# Properties predicted by machine learning for real and hypothetical materials

With ML-DFT-r2SCAN, we obtain for diantimony tetroxide (space group I4<sub>1</sub>/a, No. 88) a static k value of 22.3.
Calculations on Cu<sub>3</sub>Sr<sub>2</sub>O<sub>5</sub> (space group Cmmm, No. 65) with ML-PBEsol+U yield a static k value of 14.5.
Calculations on LuSe2 (space group P1) with ML-r2SCAN and r2SCAN+rVV10 yield a static k value of 17.7.
With ML-r2SCAN and PBEsol+U, we obtain for Ba32Pt8S21O3 (space group I4/mmm) a static k value of 19.0.